Within ML-r2SCAN+rVV10, Li3TaTe4 (P-43m) (T = 300 K) is found to have a κ_lat without phonon-isotope scattering of 1.11 W/m-K. LaNi2Au3Sb4 (Pc) was studied in ML-r2SCAN+rVV10, where its formation enthalpy equals -0.39 eV/atom. Within ML-r2SCAN+rVV10, Zr2TaV3N2 (P-4) is found to have a G-modulus of 102 GPa. Within ML-r2SCAN meta-GGA, glassy FeCoHfB (atomic ratio Fe:Co:Hf:B = 27:26:9:38) (remark: a learned potential made the glass; the modulus is about 15% above a fully relaxed glass's) is found to have an elastic modulus (E) of 208 GPa. MgSi9C9 (P3m1) was studied in ML-r2SCAN meta-GGA, where its hole effective mass mp* equals 1.01 mₑ. Within ML-r2SCAN+rVV10 with HSE06 band edges, monolayer PdS2 on Co(0001) (remark: this method failed a lab check) is found to have an electron barrier height of 0.76 eV. the (0001) La2Pt6Al surface (P-3m1) was studied in ML-BEEF-vdW, on RPBE's structures, where its H adsorption energy (BEEF-vdW) equals -0.30 eV. Within ML-r2SCAN meta-GGA, Si28.5La12.8O24.1N34.7 glass (remark: a learned potential made the glass) is found to have a static dielectric constant of 14.1. Within ML-r2SCAN meta-GGA, the (001) TaWB2 surface (Imma) is found to have an electron work function of 4.39 eV. The Pt_S defect in Mg2PtS4 (Pnma) was studied in ML-r2SCAN with HSE06 band edges (remark: further charges may be stable), where its (−1/0) thermodynamic transition level above the valence band edge equals 1.61 eV. Within ML-r2SCAN meta-GGA, GeAsSe glass (atomic ratio Ge:As:Se = 29:14:57) (remark: a learned potential made the glass) is found to have a static dielectric constant of 10.7. Within ML-r2SCAN+rVV10, Al4SnSb2Se (I-4) (temperature: 300) is found to have an isotope-pure κph at room temperature, averaged over directions (BTE, r2SCAN) of 19.1 W/m-K. Within ML-DD-r2SCANH, Sr2Br2O5 (P-1) is found to have an estimated VBM–CBM gap of 5.79 eV. Within ML-r2SCAN+rVV10 with HSE06 band edges, Hf(10-10)/monolayer WSSe (S side down) (remark: this method failed a lab check) is found to have an electron barrier height of 0.92 eV. amorphous Ta56Co44 oxide was studied in ML-r2SCAN+rVV10 (remark: a learned potential made the glass), where its ΔEf equals -2.63 eV/atom. CsPd2Rh2O8 (Cmcm) was studied in ML-r2SCAN meta-GGA, where its plasma energy ħω_p equals 0.92 eV. Within ML-r2SCAN meta-GGA, one iridium and one yttrium atom with their lattice sites swapped in Y3Ta6Al8Cu4Ir3 (P4/mmm) (charge: 0) is found to have a close anti-site pair energy of 3.72 eV. Within ML-r2SCAN meta-GGA, Sr9Y2Pa3P13 (P21) (at 300 K) is found to have a κ_lat without phonon-isotope scattering of 3.22 W/m-K. Within ML-r2SCAN meta-GGA, the (40-1) Li3CePu2Se6 surface (C2/m) is found to have a surface energy σ of 0.48 J m⁻². B17.1Si14.1Al5.9O62.8 glass was studied in ML-r2SCAN+rVV10 (remark: a learned potential made the glass), where its ΔEf equals -2.79 eV/atom. Within ML-r2SCAN meta-GGA, Zn2BaTiO5 (P63/mmc) is found to have an εs of 35.8. Within ML-r2SCAN+D3, amorphous Si31S69 (remark: a learned potential made the glass) is found to have a formation energy E_f of -0.61 eV/atom. The Li_Zn defect in B3 ZnO was studied in an ML model of the study of a defect (r2SCAN, against HSE06's band edges) (remark: further charges may be stable), where its defect formation energy (DFE) with EF at the center of the band gap, under defect-favoring growth conditions equals 0.83 eV. Within ML-r2SCAN+rVV10, AlInAs2(001) [zincblende (100)] on top of AlInN2(100) [wurtzite (11-20)] (remark: this method failed a lab check) is found to have a work of separation W_sep of 1.60 J m⁻².